Rough figures, taken from calculations and perturbed at random

monoclinic HfO2, Mg_Hf-Sn_Hf pair / approximate HSE06 / -2/-4 charge-state transition energy above the VBM: 4.64 eV
θ-Al2O3, complex of gallium replacing an aluminum atom and substitutional hafnium on the aluminum sublattice / approximate HSE06 / binding energy for Ga_Al(0) + Hf_Al(+1) → Ga_Al–Hf_Al(+1): 0.45 eV
4H-SiC (space group P63mc), arsenic in place of one silicon atom paired with a carbon atom at an interstitial site / approximate HSE06 / binding energy (positive if they attract) (As_Si(+1) + C_i(+1) → As_Si–C_i(+2)): -0.68 eV
bixbyite Y2O3, nearest-neighbor pair of an O atom at an interstitial site and Al replacing an Y atom / approximate HSE06 / binding energy, neutral complex from neutral partners: 0.33 eV
Hf0.5Zr0.5O2 in hafnia's polar orthorhombic form, with Hf and Zr in alternate (001) planes, complex of a single H interstitial and substitutional Sr on the Hf site at nearest-neighbour separation / approximate HSE06 / binding energy (positive if they attract) (Fermi level at the conduction band's bottom): 0.38 eV
m-ZrO2, Al on the Zr site paired with Sc substituting for Zr / approximate HSE06 (remark: the host may rearrange around Al_Zr–Sc_Zr(0)) / pair binding energy (Al_Zr(0) + Sc_Zr(0) → Al_Zr–Sc_Zr(0)): 1.57 eV
wurtzite AlN, complex of Ti in place of one Al atom and substitutional Y on the Al sublattice / approximate HSE06 / binding energy of the neutral pair: 0.04 eV
wurtzite GaN (space group P63mc), Ca on Ga's site next to interstitial F / approximate HSE06 (remark: Ca_Ga–F_i(0) can rearrange into a lower defect; Ca_Ga–F_i can rearrange into a lower defect) / position of the 0/-1 level above the VBM: 0.58 eV